Estimated by a model fitted to DFT

According to ML-r²SCAN+rVV10, cubic potassium oxide (111) on an orthorhombic phosphorus(010) substrate has a separation work of 0.4 J/m². According to ML-r²SCAN+rVV10, cubic titanium carbide (100) on a cubic iridium(100) substrate has a separation work of 3.9 J/m². According to ML-r²SCAN+rVV10, V(110) on Ta-ended Ta2AlC(0001) (211 MAX structure) (remark: this method has passed no lab check, and failed one on pairs that react) has an ideal work of separation (W_sep) of 5.2 J/m². At the ML-r²SCAN+rVV10 level, rhombohedral RbTmO2(10-14) on a trigonal AgScSe2(10-10) substrate shows a separation work of 0.6 J/m². At the ML-r²SCAN+rVV10 level, copper(111) bonded to La-terminated X1 oxyorthosilicate-structured lanthanum oxyorthosilicate (010) (remark: this method failed a lab check: a work of adhesion's change between two substrates) shows an ideal work of separation (W_sep) of 0.9 J/m². At the ML-r²SCAN+rVV10 level, cubic zirconium dodecaboride (110) on a cubic Cu3Au(110) substrate shows a separation work of 3.6 J/m². According to ML-r²SCAN+rVV10, CuPd(110) on CaZrO3(001) (orthorhombic perovskite structure) (remark: this method failed a lab check: a work of adhesion's change between two substrates) has an ideal work of separation (W_sep) of 1.2 J/m². At the ML-r²SCAN+rVV10 level, Fm-3m Rb2SnCl6(110) on Fm-3m Rb2PtCl6(110) shows a separation work of 0.4 J/m². According to ML-r²SCAN+rVV10, Pm-3m MgAu(110) on F-43m YPtSb(100) (remark: this method failed a lab check: work of separation) has a separation work of 1.6 J/m². At the ML-r²SCAN+rVV10 level, hexagonal titanium(0001) on an orthorhombic Zr3AlN(001) substrate shows a separation work of 3.7 J/m². According to ML-r²SCAN+rVV10, perovskite Ti3AlN(111) on an orthorhombic Pd2B(101) substrate has a separation work of 4.4 J/m². At the ML-r²SCAN+rVV10 level, cubic osmium monosilicide (100) on a cubic silicon(111) substrate shows a separation work of 3.7 J/m².